Er2Pt/4H-SiC(000-1) / ML-r²SCAN with HSE06 band edges (remark: this method failed a lab check; 4f levels left out) / electron injection barrier 1.73 eV
IrO2/Si(110), with segregated B / ML-r²SCAN with HSE06 band edges (remark: this method failed a lab check) / electron injection barrier 0.61 eV
Pt5Ga3/AlN(000-1) / ML-r²SCAN with HSE06 band edges (remark: this method failed a lab check) / electron injection barrier 2.98 eV
YCo5/6H-SiC(0001) / ML-r²SCAN with HSE06 band edges (remark: this method failed a lab check) / electron injection barrier 1.10 eV
Ni3B/CdZnTe2(110) / ML-r²SCAN with HSE06 band edges (remark: this method failed a lab check) / electron injection barrier 0.50 eV
Au3Zn/AlN(10-10) / ML-r²SCAN with HSE06 band edges (remark: this method failed a lab check) / electron injection barrier 2.94 eV
Er5Ga3/4H-SiC(000-1) / ML-r²SCAN with HSE06 band edges (remark: this method failed a lab check; 4f levels left out) / electron injection barrier 1.83 eV
Ta2C on AlGaSb2(001) / ML-r²SCAN with HSE06 band edges (remark: this method failed a lab check) / electron injection barrier 0.44 eV